Surrogate-model predictions

Within ML-predicted r2SCAN+rVV10, P63/mmc Be(0001) on P21/m Ta2Se3(10-1) is found to have a work of separation per unit area of 0.4 J m⁻².

Within ML-predicted r2SCAN+rVV10, Pm-3m ScPt3(111) on Fm-3m Na2Te(111) (remark: this method failed a lab check: work of separation) is found to have a work of separation per unit area of 0.9 J m⁻².

Within ML-predicted r2SCAN+rVV10, the pyrite CoS2(100)/orthorhombic GdScO3(100) interface (remark: this method failed a lab check: work of separation) is found to have a work of separation per unit area of 1 J m⁻².

Within ML-predicted r2SCAN+rVV10, the face-centered cubic Au(111)/rhombohedral CaCO3(10-11) interface (remark: this method failed a lab check: work of separation) is found to have a work of separation per unit area of 0.5 J m⁻².

Pb(001) on Sr-ended SrMoO3(001) (cubic perovskite structure) was studied in ML-predicted r2SCAN+rVV10 (remark: this method has passed no lab check, and failed one on pairs that react), where its interface separation energy equals 0.7 J m⁻².

Within ML-predicted r2SCAN+rVV10, the hexagonal LaZn5(0001)/cubic ScPt(111) interface is found to have a work of separation per unit area of 2.8 J m⁻².

P63/mmc Zr3Al3C5(0001) on P42/nmc Nb4O5(201) was studied in ML-predicted r2SCAN+rVV10, where its work of separation per unit area equals 3.1 J m⁻².

Within ML-predicted r2SCAN+rVV10, the hexagonal ScTe(10-10)/rhombohedral PtTe(0001) interface is found to have a work of separation per unit area of 0.3 J m⁻².